Output of a DFT surrogate for real and hypothetical materials:

ML-r2SCAN run on tetragonal Ti3Ni (210) surface (P42/n, #86) finished: work function = 3.83 eV
ML-LDA run on tetragonal RhPtIn2 (102) surface (P4/mmm, #123) finished: work function = 4.88 eV
ML-r2SCAN run on hexagonal Zr3Ti6Zn8Sn4 (12-30) surface (P63/m, #176) finished: work function = 4.16 eV
ML-r2SCAN run on monoclinic Co2NbGa (10-2) surface (P21, #4) finished: work function = 4.42 eV
ML-r2SCAN run on orthorhombic MgSn (010) surface (Cmcm, #63) finished: work function = 3.78 eV
ML-r2SCAN run on orthorhombic HfRhC2 (011) surface (Pnma, #62) finished: work function = 3.54 eV
ML-r2SCAN run on tetragonal PtGe (101) surface (I4/mmm, #139) finished: work function = 4.85 eV
ML-r2SCAN run on Hf9Zr4S (P63/mmc), (21-30) surface finished: work function = 3.40 eV
ML-LDA run on orthorhombic BaNi2In (101) surface (Pnma, #62) finished: work function = 2.38 eV
ML-r2SCAN run on orthorhombic Ca2NiAg (010) surface (Cmcm, #63) finished: work function = 2.66 eV
ML-r2SCAN run on tetragonal AgPd5Ge2 (100) surface (I4/mmm, #139) finished: work function = 4.62 eV
ML-r2SCAN+rVV10 run on tetragonal Ga4GeTe (001) surface (P4/nmm, #129) finished: work function = 4.57 eV